formula; space group; system; theory; remark; result
amorphous Si88Sr12 oxynitride with 26% N; -; -; an ML model of a learned potential; -; mass per unit volume 2.77 g/cm3
LiYMnSe3; Pnma; Se and Y on each other's sites, charge: 0; ML-r²SCAN; -; swap energy ΔE_swap for two nearby atoms 5.51 eV
WNb₆Ta₅; Immm; single W ↔ Ta site swap, charge: 0; ML-r²SCAN; -; swap energy ΔE_swap for two nearby atoms -0.13 eV
In₀.₅Al₀.₁₂₅Ga₀.₃₇₅As/Cd₀.₅Mg₀.₅S₀.₃₁₂₅Se₀.₆₈₇₅ heterojunction, coherently strained to (001)-oriented In₀.₃₇₅Al₀.₆₂₅As; -; -; ML-HSE06 with spin–orbit coupling; this method failed a lab check; VBO (In₀.₅Al₀.₁₂₅Ga₀.₃₇₅As relative to Cd₀.₅Mg₀.₅S₀.₃₁₂₅Se₀.₆₈₇₅) 1.34 eV